Throughout this document, values are a machine-learned model's estimates of what the named functional would produce, not calculations or measurements. Some random noise has been added.

The value we adopt for the surrogate r2SCAN relaxed separation work of CuAu(101)/rutile-type SnO2(101) with 9.6e14 atoms/cm² of Ti between film and substrate (remark: not checked against measurements) is 1.99 J/m2.
Result for SiGe with the P-on-Ge substitution sitting right next to C at a site normally held by Ge, surrogate HSE06 level, neutral complex binding energy: 0.6 eV.
In the surrogate r2SCAN description of interstitial Cl at the interface that SiGe(001) forms with LaSi2 (remark: an idealized interface), the dopant segregation energy is -3.30 eV.
The interfacial work of separation (both surfaces relaxed, impurity retained by the one that binds it more strongly) for a film of TiN(001) on fluorite-type NiSi2(110) with N at a coverage of 0.39 ML at the interface (remark: this method has passed no lab check, and failed one on pairs that react), according to surrogate r2SCAN+rVV10, is about 2.7 J/m2.
This section concerns P at a site normally held by Ge at an interface site in the amorphous Sc0.9Si0.1O1.55/Ge(001) stack (remark: an idealized interface; a learned potential made the glass), whose minimum segregation energy (interface minus semiconductor interior, at the most favourable site) in surrogate r2SCAN is about -1.27 eV.
Note on the vacancy-dopant cluster GaS2V in Ge (Fd-3m) (remark: all defects neutral): total binding energy with surrogate HSE06 is 5.0 eV.
